Surrogate-model predictions for real and hypothetical materials

Hf3Co2 in P42/mnm / ML-DFT-r2SCAN / least unscreened plasma energy over polarisations 1.9 eV
F4 La8 P3 Se1 in R$\bar{3}$m, #166 / ML-r2SCAN+rVV10 / least unscreened plasma energy over polarisations 2.2 eV
Fe1 Ni6 Si1 in P4/mmm, #123 / ML-DFT-r2SCAN / least unscreened plasma energy over polarisations 4.0 eV
Al1 Pd20 Pt2 Sn7 Te7 in I4/m, #87 / ML-DFT-r2SCAN / least unscreened plasma energy over polarisations 1.7 eV
Pd1 Rh2 Zn3 Zr3 in P$\bar{6}$2m, #189 / ML-DFT-r2SCAN / least unscreened plasma energy over polarisations 3.0 eV
La3 Mn3 Ni1 Sn2 in P$\bar{6}$2m, #189 / ML-DFT-r2SCAN / least unscreened plasma energy over polarisations 1.5 eV
In1 Mn4 Ti1 in R3m, #160 / ML-DFT-r2SCAN / least unscreened plasma energy over polarisations 2.1 eV
Cu4 In1 Rh5 in P4/mmm, #123 / ML-DFT-r2SCAN / least unscreened plasma energy over polarisations 4.0 eV
La1 Mn1 Si2 V1 in I$\bar{4}$m2, #119 / ML-DFT-r2SCAN / least unscreened plasma energy over polarisations 1.8 eV
Cu1 Hf4 Ir3 in I4/mmm, #139 / ML-DFT-r2SCAN / least unscreened plasma energy over polarisations 3.6 eV
Cu3 Pt4 Zn1 in P3m1, #156 / ML-DFT-r2SCAN / least unscreened plasma energy over polarisations 4.6 eV
Ba2Zn3Al4Ge in P-4m2 / ML-DFT-r2SCAN / least unscreened plasma energy over polarisations 2.5 eV
Ca1 Mg5 Sr2 in I4/mmm, #139 / ML-DFT-r2SCAN / least unscreened plasma energy over polarisations 4.1 eV
Sc6AgAl5 in Cmmm / ML-DFT-r2SCAN / least unscreened plasma energy over polarisations 2.7 eV
Ga2 In1 Sn1 in Pmmn, #59 / ML-DFT-r2SCAN / least unscreened plasma energy over polarisations 7.9 eV
Sc2Ag3C2 in Cmmm / ML-DFT-r2SCAN / least unscreened plasma energy over polarisations 2.6 eV